These calculated values have been blurred a little, so none is exact

compound; space group; system; functional; result
diamond cubic Si; Fd-3m; S at a Si site paired with a Sn atom occupying a Si site; approximate HSE06; +2/+1 level below the conduction band minimum 0.66 eV
α-GaN; -; one N atom in an interstitial position in the first coordination shell of the In-on-Ga substitution; approximate HSE06; ε(+2/+1) measured down from the conduction band edge 2.76 eV